formula	symmetry	case	theory	remark	result
Fr₃TbGe₃O₈(OH)₂	Pnma, orthorhombic	-	ML-r2SCAN meta-GGA	-	effective hole mass 12 m₀
HfRhGa(10-11)	No. 189	-	an ML model of the study of adsorption in HSE06+D4 (starting from r²SCAN's structures)	-	HSE06+D4 adsorption energy of hydrogen -0.9 eV
La<sub>9</sub>Mg<sub>2</sub>Sc<sub>3</sub>Al<sub>4</sub>Se<sub>26</sub>	No. 11	temperature: 300	ML-r²SCAN+rVV10	-	average lattice thermal conductivity κ<sub>L</sub> at room temperature without isotope scattering (Boltzmann transport equation, r2SCAN) 0.9 W/m-K
amorphous 66.7ZrO<sub>2</sub>–28Nb<sub>2</sub>O<sub>5</sub>–3.3Ta<sub>2</sub>O<sub>5</sub>–2Al<sub>2</sub>O<sub>3</sub> (mol%)	-	-	ML-r2SCAN meta-GGA	a learned potential made the glass	static dielectric constant ε<sub>0</sub> 23
Sc<sub>2</sub>Mg<sub>2</sub>N	No. 166	neutral vacancy on the Mg sublattice, at the Mg-rich extreme	ML-r2SCAN meta-GGA	-	E<sub>f</sub> 1.4 eV
MgTiVO<sub>4</sub>	No. 74	Mg antisite on the vanadium site, under the most favorable growth conditions for the defect	ML-r²SCAN with HSE06 band edges	further charges may be stable	formation energy with the Fermi level at midgap 0.1 eV
CaMnGe<sub>2</sub>	No. 71	interchange of one Ge atom and one Mn atom, charge: 0	ML-r2SCAN meta-GGA	-	antisite pair formation energy (nearby sites) 1.5 eV
GeSb4S7	Pm	-	ML-optB86b-vdW	-	formation energy per atom -0.3 eV/atom